Surrogate-model predictions

crystal; method; remark; work of separation [J/m²]
Cs₂GeF₆ (111) [Fm3̄m] covered by MoP (101̄1) [P6̄m2]; ML-estimated r²SCAN+rVV10; this method failed a lab check: work of separation; 0.43
InP (111)B [F4̄3m] covered by Sr₂PdO₃ (001) [Immm]; ML-estimated r²SCAN+rVV10; -; 0.85
GaAs (100) [F4̄3m] covered by YPt₃ (100) [Pm3̄m]; ML-estimated r²SCAN+rVV10; this method failed a lab check: work of separation; 3.43
LuS (100) [Fm3̄m] covered by IrGe (101) [Pnma]; ML-estimated r²SCAN+rVV10; -; 2.28
Au₂O₃ (110) [Fdd2] covered by NiAl (110) [Pm3̄m]; ML-estimated r²SCAN+rVV10; this method failed a lab check: work of separation; 5.23
Cr₂O₃ (0001) [R3̄c] covered by La (111) [Fm3̄m]; ML-estimated r²SCAN+rVV10; this method failed a lab check: work of separation; 3.15
Fm-3m La(100) on Im-3m Ir3Ge7(100); ML-estimated r²SCAN+rVV10; -; 3.04
C2/m As2Te3(001) on P63/mmc Sc2O2S(0001); ML-estimated r²SCAN+rVV10; -; 0.28
CaI₂ (0001) [P3̄m1] covered by ErAs (100) [Fm3̄m]; ML-estimated r²SCAN+rVV10; this method failed a lab check: work of separation; 0.27
Pm-3m TiRu(100) on Pnma SrY2O4(001); ML-estimated r²SCAN+rVV10; this method failed a lab check: work of separation; 1.86
Fm-3m Pd(100) on Pnma BaCu2S2(101); ML-estimated r²SCAN+rVV10; this method failed a lab check: work of separation; 2.08
BaZrO₃ (110) [Pm3̄m] covered by LiGa (110) [Fd3̄m]; ML-estimated r²SCAN+rVV10; this method failed a lab check: work of separation; 1.38
MgBe₂N₂ (0001) [P3̄m1] covered by BiNbO₄ (100) [Pnna]; ML-estimated r²SCAN+rVV10; -; 1.11
SrTiO₃ (110) [Pm3̄m] covered by GaN (110) [F4̄3m]; ML-estimated r²SCAN+rVV10; -; 1.58
PtSe₂ (0001) [P3̄m1] covered by NdB₆ (111) [Pm3̄m]; ML-estimated r²SCAN+rVV10; -; 0.65
Ni (110) [Fm3̄m] covered by TiAl₃ (101) [I4/mmm]; ML-estimated r²SCAN+rVV10; -; 4.81